| Compound | Symmetry | Method | Interband ε_2 at 0.75 eV |
|---|---|---|---|
| ScTaMoGa | P4mm | ML-r²SCAN | 28.9 |
| YSc9Ni7Ru3 | P2/m | ML-r²SCAN | 54 |
| Rh2InSb | Fm-3m | ML-r²SCAN | 22.4 |
| BaSrAl4Ir4 | P-3m1 | ML-r²SCAN | 27.8 |